Ru1 Sc4 Zr1 (No. 123), (001) face by ML-r2SCAN meta-GGA → adsorption energy of CO calculated with the r²SCAN functional -3.83 eV
Ni(111) on Cu2O(111) (cuprite structure) by ML-r²SCAN+rVV10 (remark: this method failed a lab check) → work of separation W_sep 2.43 J m-2
AlAs/InN, (001) orientation, at the in-plane lattice constant of AlAs by ML-HSE06+SOC (remark: this method failed a lab check) → valence band step from InN to AlAs -0.47 eV
amorphous Hf62Sc38 oxynitride with 16% N by ML-r2SCAN meta-GGA (remark: a learned potential made the glass) → dielectric constant κ (static) 21.6
Al0.6875Ga0.3125Sb/GaAs0.1875Sb0.8125 on InAs0.6875P0.3125(001) by ML-HSE06+SOC (remark: this method failed a lab check) → valence band step from GaAs0.1875Sb0.8125 to Al0.6875Ga0.3125Sb -0.16 eV
Al2O3 with a BaSi overlayer by ML-r2SCAN meta-GGA (remark: a learned potential made the glass; this method failed a lab check) → effective work function 3.26 eV
GaAs(001)–GdSi2 interface by ML-r²SCAN with HSE06 band edges (remark: this method failed a lab check; 4f levels left out) → Schottky barrier Φn 0.51 eV
Hf2 In1 Lu1 Pd3 Sn2 (No. 20) by ML-HSE06 with spin-orbit coupling → estimated band gap 0.43 eV
O8 Pb1 Sc2 Si2 (No. 15), (10-1) face by ML-r²SCAN+rVV10 → IP 6.69 eV
Ta64Zn19W17 metallic glass by ML-r2SCAN meta-GGA (remark: a learned potential made the glass) → ΔE_form 0.21 eV per atom
As4 Ca3 Ga2 (No. 15), arsenic interstitial (As_i) by ML-HSE06 hybrid DFT (remark: further charges may be stable) → (0/1+) level relative to the valence band maximum 0.15 eV
Ba3Sr3Ca (C2/m), (13-1) surface by ML-r2SCAN meta-GGA → work function Φ 2.50 eV